All results below come from a machine-learned surrogate that estimates what the named method would give; none is a calculation or measurement. Some random noise has been added.

With the estimated HSE06 functional, the defect-pair binding energy (all species neutral, positive for attraction) for SiGe with the Li_Ge substitutional defect sitting right next to Al substituting for Ge works out to 0.4 eV.
The estimated r2SCAN number for the segregation energy (final minus initial energy as the dopant leaves the semiconductor interior for the best interface site) of the Ti_i defect in the interfacial region of YB2 (relaxed from COD 1510853)/Si(111) (remark: an idealized interface) is about -0.91 eV.
The estimated r2SCAN+rVV10 interfacial work of separation (both surfaces relaxed, impurity retained by the one that binds it more strongly) for the interface between Cu(111) and CrB-type VB(101) containing a sheet density of 1.3e15 F atoms per cm² (remark: this method has passed no lab check, and failed one on pairs that react) is about 0.7 J/m2.
As for the W interstitial bound to a vacancy whose nearest neighbours include three Te in germanium, the trap binding energy (last interstitial only, all species neutral, positive if trapped) with estimated HSE06 comes out at 1.4 eV.
